Machine-learning estimates, not calculations

When the Cu–Cu complex (Cuᵢ–Cuᵢ) in α-alumina is calculated with surrogate DFT-HSE06, the binding energy (positive if they attract) (Cu_i(-1) + Cu_i(+1) → Cu_i–Cu_i(0)) is 1.75 eV.
When the Ge–C complex (Ge(Al)–Cᵢ) in aluminum nitride is calculated with ML-DFT-HSE06, the binding energy (positive if they attract) (Ge_Al(-1) + C_i(-2) → Ge_Al–C_i(-3)) is 0.55 eV.
We ran estimated DFT-HSE06 on the As–Na complex (As(Si)–Naᵢ) in alpha-quartz silica (P3₂21, trigonal) and found that its binding energy (positive if they attract) (As_Si(+1) + Na_i(+1) → As_Si–Na_i(+2)) is -1.27 eV.
We ran surrogate DFT-HSE06 on the In–Sn complex (In(Ga)–Sn(Ga)) in IGZO (P2/m, monoclinic) (an ordered alloy) and found that its binding energy (positive if they attract) (In_Ga(0) + Sn_Ga(+1) → In_Ga–Sn_Ga(+1)) is 0 eV.
When Ca on La's site next to Ga on O's site in hexagonal La2O3 (P-3m1) is calculated with estimated DFT-HSE06, the binding energy (positive if they attract) (Ca_La(0) + Ga_O(+5) → Ca_La–Ga_O(+5)) is 1.21 eV.
When the Mo–Zn complex (Mo(Ga)–Zn(Ga)) in monoclinic gallium oxide is calculated with surrogate DFT-HSE06, the binding energy (positive if they attract) (Mo_Ga(+3) + Zn_Ga(-1) → Mo_Ga–Zn_Ga(+2)) is 1.31 eV.
We ran ML-predicted DFT-HSE06 on the Nb–W complex (Nb(Ge)–W(Ge)) in argutite (germanium dioxide) and found that its binding energy (positive if they attract) (Nb_Ge(+1) + W_Ge(0) + e⁻ → Nb_Ge–W_Ge(0)) is 0.43 eV.
We ran ML-predicted DFT-HSE06 on Mg on Hf's site next to interstitial O in monoclinic HfO2 (P21/c) and found that its binding energy (positive if they attract) (Mg_Hf(0) + O_i(0) → Mg_Hf–O_i(0)) is 1.41 eV.